Surrogate-model predictions

2H-AlN, Si on Al's site next to Zn on Al's site by ML-predicted HSE06 → fixed-charge binding energy for Si_Al(+1) + Zn_Al(0) → Si_Al–Zn_Al(+1) 0.16 eV
silicon, Pt_Si-Si_i pair by ML-predicted HSE06 → defect-pair binding energy for Pt_Si(-1) + Si_i(0) → Pt_Si–Si_i(-1) 2.42 eV
diamond (C), In substituting for C next to substitutional O on the C sublattice by ML-HSE06 → binding energy (positive if they attract) (Fermi level at the conduction band's bottom) 3.43 eV
zinc-blende InP, B_In-O_P pair by surrogate HSE06 → binding energy with the Fermi level at mid-gap 0.44 eV
HfZrO4 (space group Pc), Be_Zr-Br_O pair, an ordered alloy by ML-HSE06 → binding energy of the neutral pair 5.93 eV
tetragonal GeO2, Ga at a site normally held by Ge paired with one Se atom in place of a host O atom at nearest-neighbour distance by estimated HSE06 → binding energy in the neutral charge state 1.38 eV
ferroelectric orthorhombic HfO2, nearest-neighbour configuration of K substituting for Hf and substitutional C on the O site by surrogate HSE06 → binding energy for C_O(+6) + K_Hf(-2) → C_O–K_Hf(+4) 3.93 eV
tetragonal SrTiO3, arsenic on the strontium site paired with a vacant titanium site by ML-estimated HSE06 → binding energy (positive if they attract) (As_Sr(+3) + v_Ti(-2) → As_Sr–v_Ti(+1)) 0.81 eV
alpha-Al2O3 (space group R-3c), Cl_O substitution paired with interstitial chromium by ML-estimated HSE06 → binding energy (positive if they attract) (Cl_O(+1) + Cr_i(+1) → Cl_O–Cr_i(+2)) -0.27 eV
Si2N2O (space group Cmc21), Sn_Si-Fe_i pair by ML-estimated HSE06 → pair binding energy at total charge +1 0.29 eV
zinc-blende SiGe, Al at a Si site paired with substitutional Pd on the Ge sublattice, an ordered alloy by estimated HSE06 → binding energy of the -2 complex -0.05 eV
α-quartz SiO2 (space group P3221), Sb_Si substitution paired with interstitial K by surrogate HSE06 → charge-conserving binding energy for Sb_Si(+1) + K_i(+1) → Sb_Si–K_i(+2) -0.99 eV
wurtzite GaN, Li on Ga's site next to Y on Ga's site by ML-predicted HSE06 → neutral-state association energy 0.35 eV
2H-MoS2 (space group P63/mmc), Al_Mo-Si_Mo pair by ML-HSE06 → neutral-state association energy 0.39 eV
diamond-cubic Ge (space group Fd-3m), In on Ge's site next to interstitial vanadium (V, which isn't a vacancy) by ML-HSE06 → binding energy (positive if they attract) (In_Ge(-1) + vanadium_i(+2) → In_Ge–vanadium_i(+1)) 0.81 eV
litharge-type SnO, Zr_Sn substitutional defect adjacent to Zn on the Sn sublattice by surrogate HSE06 → binding energy of the pair in charge state 0 0.11 eV
anatase TiO2, nearest-neighbor pair of zirconium in place of one titanium atom and carbon in place of one oxygen atom by surrogate HSE06 → energy released by the reaction C_O(+1) + Zr_Ti(0) → C_O–Zr_Ti(+1) -0.14 eV
bixbyite In2O3, B substituting for In paired with Si at an In site by estimated HSE06 → binding energy (positive if they attract) (B_In(+1) + Si_In(+1) + h⁺ → B_In–Si_In(+3)) 0.69 eV
4H-SiC, substitutional hydrogen on the carbon sublattice next to a phosphorus atom occupying a carbon site by ML-HSE06 → binding energy evaluated at the valence band's top 0.27 eV
beta-Si3N4 (space group P63/m), Ge on Si's site next to interstitial vanadium (V, which isn't a vacancy) by estimated hybrid DFT (HSE06) → binding energy (positive if they attract) (Ge_Si(0) + vanadium_i(0) → Ge_Si–vanadium_i(0)) 0.95 eV
beta-Ga2O3 (space group C2/m), complex of Mo at a Ga site and Ti replacing a Ga atom by surrogate HSE06 → equilibrium binding energy at mid-gap -0.32 eV
hexagonal La2O3 (space group P-3m1), N at an O site beside an In atom occupying a La site by ML-HSE06 → binding energy (positive if they attract) (In_La(0) + N_O(+3) → In_La–N_O(+3)) 1.06 eV
monoclinic ZrO2, substitutional W on the Zr site and the In_Zr substitutional defect side by side by ML-predicted HSE06 → binding energy (attraction positive) for In_Zr(-1) + W_Zr(+2) → In_Zr–W_Zr(+1) 0.6 eV
rock-salt MgO, substitutional Lu on the Mg site adjacent to N at a site normally held by O by surrogate HSE06 → equilibrium binding energy at mid-gap 0.83 eV
wurtzite ZnO, nearest-neighbour configuration of Mg on the Zn sublattice and interstitial F by surrogate HSE06 → binding energy (positive if they attract) (Mg_Zn(0) + F_i(0) → Mg_Zn–F_i(0)) 0.31 eV
crystalline InGaZnO4, with Ga and Zn ordered in rows, B at a site normally held by Ga and a single Li atom replacing In on neighbouring sites by estimated HSE06 → binding energy (positive if they attract) (B_Ga(+1) + Li_In(+1) → B_Ga–Li_In(+2)) 0.39 eV
zinc-blende GaP, vacancy on the P sublattice immediately neighbouring C at a site normally held by P by surrogate HSE06 → neutral binding energy 1.87 eV
In0.5Ga0.5As, with In and Ga in alternate (001) planes (the real alloy is mostly random), extra, interstitial oxygen atom beside titanium at an indium site by ML-HSE06 → equilibrium binding energy at the valence band's top 0.39 eV
ZrSiO4 (space group I41/amd), 1NN complex of C substituting for O with Hf substituting for Zr by ML-estimated HSE06 → fixed-charge binding energy for C_O(+2) + Hf_Zr(0) → C_O–Hf_Zr(+2) 0.27 eV
sphalerite ZnSe, interstitial F adjacent to C occupying one Se site by ML-HSE06 → binding energy, neutral complex from neutral partners 1.26 eV
hexagonal BN, complex of lanthanum on the boron site and a vacant nitrogen site by ML-estimated HSE06 → pair binding energy (La_B(0) + v_N(+1) → La_B–v_N(+1)) 3.95 eV